Rough figures, taken from calculations and perturbed at random.

For C at the O position neighboring W at the Hf position (CO–WHf) in HZO (Pc, monoclinic, modeled as an ordered alloy) (remark: the host may rearrange around C_O–W_Hf(+6); C_O–W_Hf(+6) may not be converged), the (6+/0) thermodynamic transition level below the conduction band edge at the approximate DFT-HSE06 level of theory is 3.24 eV.
The approximate DFT-HSE06 number for the (0/-) thermodynamic transition level below the conduction band edge of antisite N on the B sublattice neighboring a vacant B site (NB–VB) in h-boron nitride (P6₃/mmc, hexagonal) is 1.55 eV.
Here the (2+/+) thermodynamic transition level below the conduction band edge for Si on Zn's site next to a vacancy of Zn in wurtzite ZnO (P63mc) is given by approximate DFT-HSE06 as about 2.54 eV.
For reference, the approximate DFT-HSE06 (2+/+) thermodynamic transition level below the conduction band edge for N at the O position neighboring a vacant La site (NO–VLa) in rhombohedral lanthanum aluminate (R-3c, rhombohedral) is about 4.08 eV.
Note that the approximate DFT-HSE06 (-/2-) thermodynamic transition level below the conduction band edge for a vacant In site neighboring the H interstitial (Va_In–Hᵢ) in IGZO (P2/m, monoclinic, modeled as an ordered alloy) is 1.62 eV.
The approximate DFT-HSE06 number for the (2+/0) thermodynamic transition level below the conduction band edge of C on O's site next to a vacancy of O in HfZrO4 (Pc, an ordered alloy) is 2.77 eV.
The approximate DFT-HSE06 prediction for the (+/0) thermodynamic transition level below the conduction band edge of F on O's site next to Mg on In's site in bixbyite In2O3 (Ia-3) is 2.31 eV.
Our approximate DFT-HSE06 estimate of the (+/0) thermodynamic transition level below the conduction band edge for N on O's site in θ-Al2O3 (C2/m) is about 4.8 eV.
The short answer is that the approximate DFT-HSE06 (0/-) thermodynamic transition level below the conduction band edge for Ga at the Si position neighboring a vacant C site (GaSi–VC) in 4H-silicon carbide is about 0.20 eV.
